Ni<sub>3</sub>Zr<sub>2</sub>C<sub>4</sub> (10-10) in P-62m, #189 by ML-r2SCAN => adsorption energy of F by r2SCAN -2.42 eV
B8BiAs7 in F-43m, (110) surface by an ML model of the study of adsorption in HSE06+D4 (starting from r2SCAN's structures) => adsorption energy of S by HSE06+D4 -1.00 eV
Y2AgBi in Fm-3m, (110) surface by ML-RPBE => adsorption energy of S by RPBE -2.81 eV
Pt<sub>2</sub>Fe<sub>3</sub>N<sub>2</sub> (0001) in R-3m, #166 by an ML model of the study of adsorption in HSE06+D4 (starting from r2SCAN's structures) => adsorption energy of CO by HSE06+D4 -1.43 eV
C<sub>5</sub>H<sub>8</sub>Cu<sub>2</sub>N<sub>4</sub> (112) in Pna2<sub>1</sub>, #33 by ML-RPBE => adsorption energy of O by RPBE 1.35 eV
Mn<sub>3</sub>Si<sub>5</sub>CuSn (001) in Pmm2, #25 by an ML model of the study of adsorption in HSE06 (starting from r2SCAN's structures) => adsorption energy of NH3 by HSE06 -0.63 eV
Mn<sub>2</sub>CrV (201) in P4/mmm, #123 by an ML model of the study of adsorption in HSE06 (starting from r2SCAN's structures) => adsorption energy of F by HSE06 -1.72 eV
Cd<sub>4</sub>Tl<sub>2</sub>Au<sub>2</sub>Pd<sub>3</sub> (316) in I4/mmm, #139 by ML-RPBE => adsorption energy of O by RPBE 1.54 eV
Zr<sub>9</sub>O<sub>2</sub>S<sub>4</sub> (10-12) in P-3c1, #165 by an ML model of the study of adsorption in HSE06+D4 (starting from r2SCAN's structures) => adsorption energy of CO by HSE06+D4 -3.28 eV
RbP<sub>5</sub> (010) in Pmc2<sub>1</sub>, #26 by ML-RPBE => adsorption energy of H by RPBE 0.88 eV
BeGd (100) in Pnma, #62 by ML-r2SCAN => adsorption energy of H by r2SCAN -0.95 eV
iron(III) titanate (011) in Cmcm, #63 by an ML model of the study of adsorption in HSE06+D4 (starting from r2SCAN's structures) => adsorption energy of H by HSE06+D4 0.06 eV